1. Sc$_5$Nb$_3$Si$_3$Bi$_2$ (No. 36): ML-r2SCAN, quasi-harmonic to first order direction-averaged linear expansion coefficient α$_L$(300 K) computed with the r2SCAN functional 9.3 ppm/K
2. AgNb2F11 (Ibam): ML-r2SCAN meta-GGA CBM effective mass 8.7 m_e
3. Rb$_2$RhAgH$_6$ (No. 164), T = 300 K: ML-r2SCAN meta-GGA isotopically pure lattice thermal conductivity 2.05 W/m·K
4. SrCoGe (No. 129): ML-r2SCAN meta-GGA room-temperature resistivity 31.4 uOhm cm
5. amorphous Ge-S (33 at.% S, balance Ge): an ML model of a learned potential density ρ 4.07 g/cm^3
6. Sr2BiVO6 (Cmc21): ML-r2SCAN+U shear modulus of elasticity 26.6 GPa
7. Zr5Sb (C2/m): ML-r2SCAN meta-GGA ΔH$_f$ -0.28 eV per atom
8. lithium perrhenate (No. 88): ML-r2SCAN meta-GGA (remark: without LO-TO splitting) ω$_{max}$(Γ) 987 cm⁻¹
9. BaF$_2$(110)/RbPrSe$_2$(10$\bar{1}$4), fit 2: ML-r2SCAN+rVV10 with HSE06 band edges (remark: 4f levels left out) valence band step from RbPrSe$_2$ to BaF$_2$ -4.94 eV
10. amorphous Zn-Si-W-O (cation ratio Zn:Si:W = 80:13:7): ML-r2SCAN with HSE06's shift (remark: a learned potential made the glass; this method failed a lab check) estimated Tauc band gap 3.21 eV
11. ordered Mg$_{0.25}$Cd$_{0.75}$InSbTe (No. 2): ML-r2SCAN meta-GGA ε$_{elec}$ from r2SCAN 10.5
12. MgSTe (Te content 56.25%)–AlGaAs (Al content 18.75%) heterointerface, pseudomorphic on ZnS$_{0.3125}$Te$_{0.6875}$(110): ML-HSE06 + spin-orbit coupling (remark: this method failed a lab check) valence band step from Al$_{0.1875}$Ga$_{0.8125}$As to MgS$_{0.4375}$Te$_{0.5625}$ -0.88 eV